Predictions of a model fitted to DFT for materials that may not exist (not first-principles results)

Compound, Symmetry, Case, Theory, E_f [eV]
Ba3NiSn2O9, P63/mmc, "neutral barium vacancy (V_Ba), barium-rich environment", ML-r2SCAN+U, 10.33
Y5Fe2Si5Ge3Pt5, Cmcm, "neutral platinum vacancy (V_Pt), platinum-rich environment", ML-r2SCAN, 2.28
Sc5MnPt6, Immm, "neutral Pt vacancy, Pt-rich", ML-r2SCAN, 1.90
Sc2Ti2O7, I-4, "neutral O vacancy, O-rich", ML-r2SCAN, 5.57
ErVC2, Amm2, "neutral erbium vacancy (Vac_Er), erbium-rich environment", ML-r2SCAN, 4.87
ZrCrN2, P4/mmm, "neutral zirconium vacancy (V_Zr), zirconium-rich environment", ML-r2SCAN, 3.57
Bi2O3, Pnma, "neutral bismuth vacancy (V_Bi), bismuth-rich environment", ML-r2SCAN+rVV10, 5.22
BaNd2BeO5, P21/c, "neutral oxygen vacancy (V_O), oxygen-rich environment", ML-r2SCAN+U, 6.69
AgGaSe2, I-42d, "neutral Ga vacancy, Ga-rich", ML-r2SCAN, 3.72
Ba12Ga10NO, P-3m1, "neutral gallium vacancy (V_Ga), gallium-rich environment", ML-r2SCAN, 1.34
La3ScSe6, Cmc21, "neutral selenium vacancy (V_Se), selenium-rich environment", ML-r2SCAN+rVV10, 4.19
ordered Hf0.25Zr0.75O2, P-43m, "neutral zirconium vacancy (V_Zr), zirconium-rich environment", ML-r2SCAN, 15.41